Machine-learning estimates, not calculations

{"formula": "monoclinic HfO2", "sg": "P21/c", "case": "interstitial N next to interstitial vanadium (V, which isn't a vacancy)", "xc": "ML-estimated HSE06", "binding energy (positive if they attract) (Fermi level at the host's own trapped hole's level) [eV]": -1.52}